Surrogate-model predictions

Formula & Space group & Case & Theory & Remark & Result \\
\hline
monoclinic gallium sesquioxide & - & Li–Mo complex ($\mathrm{Li_{i}}$–$\mathrm{Mo_{Ga}}$) & estimated hybrid DFT (HSE06) & shallow levels aren't counted & transition level above valence band (+4/+3) 1.05 eV \\
α-quartz silicon(IV) oxide & - & Na–Be complex ($\mathrm{Na_{i}}$–$\mathrm{Be_{Si}}$) & ML-predicted hybrid DFT (HSE06) & shallow levels aren't counted & transition level above valence band (+1/0) 0.91 eV \\
cubic boron monoarsenide & - & Ti–Cl complex (TiB–ClAs) & ML-predicted hybrid DFT (HSE06) & shallow levels aren't counted & transition level above valence band (+1/0) 1.2 eV \\
α-Al2O3 & R-3c & Re on Al's site next to S on O's site & ML-predicted hybrid DFT (HSE06) & shallow levels aren't counted & transition level above valence band (+3/+2) 1.3 eV \\
C (carbon) & Fd$\bar{3}$m & N–Li complex ($\mathrm{N_{i}}$–$\mathrm{Li_{i}}$) & ML-predicted hybrid DFT (HSE06) & shallow levels aren't counted & transition level above valence band (+1/0) 1.46 eV \\
4H-carborundum & - & interstitial K paired with vanadium substituting for Si & ML-estimated hybrid DFT (HSE06) & shallow levels aren't counted & transition level above valence band (+1/0) 1.46 eV \\
Cu$_2$O (red copper oxide) & Pn$\bar{3}$m & Re–Cl complex (ReCu–ClO) & ML-hybrid DFT (HSE06) & shallow levels aren't counted & transition level above valence band (+2/+1) 0.03 eV \\
ordered Hf$_{0.5}$Zr$_{0.5}$O$_2$ & Pc & Ti–Se complex (TiHf–SeO), alloy with ordered site occupancy & ML-hybrid DFT (HSE06) & shallow levels aren't counted & transition level above valence band (+2/0) 1.93 eV \\
monoclinic hafnium(IV) oxide & - & Fe–Lu complex ($\mathrm{Fe_{i}}$–$\mathrm{Lu_{Hf}}$) & estimated hybrid DFT (HSE06) & shallow levels aren't counted & transition level above valence band (+2/+1) 2.1 eV \\
AlN (aluminium nitride) & - & Mn–Lu complex (MnAl–LuAl) & ML-hybrid DFT (HSE06) & shallow levels aren't counted & transition level above valence band (+2/+1) 0.65 eV \\
molybdenite (moly disulfide) & P6$_3$/mmc & P–Al complex (PS–AlMo) & ML-estimated hybrid DFT (HSE06) & shallow levels aren't counted & transition level above valence band (0/-1) 0.21 eV \\
wurtzite GaN & P63mc & Mn on Ga's site next to Sr on Ga's site & ML-estimated hybrid DFT (HSE06) & shallow levels aren't counted & transition level above valence band (+1/0) 0.85 eV \\
CuAu-I ordered In$_{0.5}$Ga$_{0.5}$As & P$\bar{4}$m2 & H–Te complex ($\mathrm{H_{i}}$–$\mathrm{Te_{As}}$), alloy with ordered site occupancy & surrogate hybrid DFT (HSE06) & shallow levels aren't counted & transition level above valence band (+2/0) 0.54 eV \\
m-zirconium(IV) oxide & - & Cu–Sc complex ($\mathrm{Cu_{i}}$–$\mathrm{Sc_{Zr}}$) & ML-hybrid DFT (HSE06) & shallow levels aren't counted & transition level above valence band (+2/+1) 0.68 eV \\
Si (elemental silicon) & - & F–Ag complex ($\mathrm{F_{i}}$–$\mathrm{Ag_{Si}}$) & estimated hybrid DFT (HSE06) & shallow levels aren't counted & transition level above valence band (0/-1) 0.84 eV \\
C-type scandium sesquioxide & - & Ga–F complex (GaSc–FO) & ML-hybrid DFT (HSE06) & shallow levels aren't counted & transition level above valence band (+1/-1) 4.83 eV \\
rhombohedral lanthanum aluminium oxide & R$\bar{3}$c & Mg–In complex (MgLa–InLa) & estimated hybrid DFT (HSE06) & shallow levels aren't counted & transition level above valence band (0/-1) 0.48 eV \\
c-boron nitride & - & N–Na complex ($\mathrm{N_{i}}$–$\mathrm{Na_{B}}$) & ML-hybrid DFT (HSE06) & shallow levels aren't counted & transition level above valence band (+2/+1) 0.41 eV \\
sphalerite (zinc monosulfide) & - & Cr–F complex ($\mathrm{Cr_{i}}$–$\mathrm{F_{S}}$) & ML-estimated hybrid DFT (HSE06) & shallow levels aren't counted & transition level above valence band (0/-1) 2.75 eV \\
MgO (magnesium monoxide) & - & Li–La complex ($\mathrm{Li_{i}}$–$\mathrm{La_{Mg}}$) & estimated hybrid DFT (HSE06) & shallow levels aren't counted & transition level above valence band (+2/0) 6.24 eV \\
Si$_2$N$_2$O (disilicon dinitride oxide) & Cmc2$_1$ & H–Cu complex ($\mathrm{H_{i}}$–$\mathrm{Cu_{i}}$) & ML-hybrid DFT (HSE06) & shallow levels aren't counted & transition level above valence band (0/-2) 5.74 eV \\
InGaZnO$_4$ (indium gallium zinc oxide) & P2/m & vacancy–Ge complex (VIn–GeZn), alloy with ordered site occupancy & surrogate hybrid DFT (HSE06) & shallow levels aren't counted & transition level above valence band (0/-1) 1.03 eV \\
zincblende Si$_{0.5}$Ge$_{0.5}$ & F$\bar{4}$3m & I–As complex (ISi–AsSi), alloy with ordered site occupancy & ML-hybrid DFT (HSE06) & shallow levels aren't counted & transition level above valence band (+2/+1) 0.65 eV \\
CaF$_2$ (calcium difluoride) & Fm$\bar{3}$m & Mg–B complex (MgCa–BCa) & ML-estimated hybrid DFT (HSE06) & shallow levels aren't counted & transition level above valence band (-2/-3) 9.2 eV \\
ceria (ceric oxide) & - & Zn–C complex (ZnCe–CO) & surrogate hybrid DFT (HSE06) & shallow levels aren't counted & transition level above valence band (+4/+2) 2 eV \\
2H-tungsten(IV) selenide & - & vacancy–Ti complex (VSe–TiW) & ML-predicted hybrid DFT (HSE06) & shallow levels aren't counted & transition level above valence band (0/-1) 0.21 eV \\
CdTe (cadmium(II) telluride) & - & Mn–I complex ($\mathrm{Mn_{i}}$–$\mathrm{I_{Te}}$) & surrogate hybrid DFT (HSE06) & shallow levels aren't counted & transition level above valence band (+1/0) 1.41 eV \\
ZnTe (zinc telluride) & - & interstitial vanadium paired with Ca substituting for Zn & ML-hybrid DFT (HSE06) & shallow levels aren't counted & transition level above valence band (0/-1) 2.2 eV \\
c-diindium trioxide & - & Nb–Ca complex (NbIn–CaIn) & ML-hybrid DFT (HSE06) & shallow levels aren't counted & transition level above valence band (+2/+1) 0.04 eV \\
hexagonal lanthanum sesquioxide & - & Sc–C complex (ScLa–CLa) & surrogate hybrid DFT (HSE06) & shallow levels aren't counted & transition level above valence band (+2/+1) 0.71 eV \\
InP (indium monophosphide) & - & F–W complex ($\mathrm{F_{i}}$–$\mathrm{W_{In}}$) & surrogate hybrid DFT (HSE06) & shallow levels aren't counted & transition level above valence band (+2/+1) 0.69 eV \\